Approximate values from a learned model for materials that may not exist (not calculations):

- CrMoC (P3m1): ML-r²SCAN mean atomic volume 11.1 Å3/atom
- MnRh3Sb4 (C2/m): ML-r²SCAN solar absorptivity of the opaque material 43.5 %
- LaWSn2 (P21/m): ML-r²SCAN reflectance (λ = 633 nm) 49.0 %
- RbKZn2Sb2 (P-3m1): ML-r²SCAN+rVV10 vibrational contribution to the free energy at 1000 K -509 meV atom⁻¹